Estimates from a network trained on simulations for real and hypothetical materials (not simulated directly).

With ML-r2SCAN, we obtain for Cu7Ir3Tl4 (space group C2/m) a λ × ρ$_0$ of 18.0 ×10⁻¹⁶ Ω m².
Calculations on Zn$_2$Sn$_3$CuZr$_2$ (space group P3m1) with ML-r2SCAN yield a stiffness coefficient c$_{12}$ of 74 GPa.